Surrogate-model predictions

At the surrogate HSE level, Hf-site Cu neighboring O-site C in monoclinic hafnium(IV) oxide shows a binding energy of the complex (energy released on pairing) for C_{O}^{0} + Cu_{Hf}^{2-} ⇌ (C_{O}-Cu_{Hf})^{2-} of 2.41 eV.